Machine-learning estimates, not calculations

Crystal & Method & Remark & Ideal work of separation [J/m^2] \\
\hline
Zn(0001)/Zr-terminated CaZrO$_3$(010) (orthorhombic perovskite type) interface & estimated r2SCAN+rVV10 & this method failed a lab check: a work of adhesion's change between two substrates & 0.81 \\
cubic SrPd$_2$(111) deposited on α-Ta(100) & estimated r2SCAN+rVV10 & - & 2.82 \\
hexagonal Mg(0001) deposited on bcc Cs(110) & estimated r2SCAN+rVV10 & - & 0.48 \\
Pnma SrSnO3(010) on Fm-3m MgO(100) & estimated r2SCAN+rVV10 & - & 2.41 \\